Estimates from a network trained on simulations.

Q: What does ML-DFT-r2SCAN give for Pr6Ti2O6S7 (space group P21/m) (at 300 K)?
A: The frequency ω at which the normalized cumulative κ_L reaches 90% is 189 cm^-1.

Task: estimate the ML-r²SCAN+rVV10 result for Al7In3Te6S6 (space group Pm) (at 300 K).
Answer: frequency ω at which the normalized cumulative κ_L reaches 90% 128 cm^-1